Surrogate-model predictions

Y2BiO2 (101)/ZrTe5 (010) interface by surrogate r²SCAN+rVV10 -> work of separation 0.65 J/m²
NiTe2 (0001)/SrMg (111) interface by surrogate r²SCAN+rVV10 -> work of separation 1.72 J/m²
AuZn (111)/TeO2 (110) interface by surrogate r²SCAN+rVV10 (remark: this method failed a lab check: work of separation) -> work of separation 0.98 J/m²
TiSi2 (010) [Cmcm]/SnTe (100) interface by surrogate r²SCAN+rVV10 (remark: this method failed a lab check: work of separation) -> work of separation 1.6 J/m²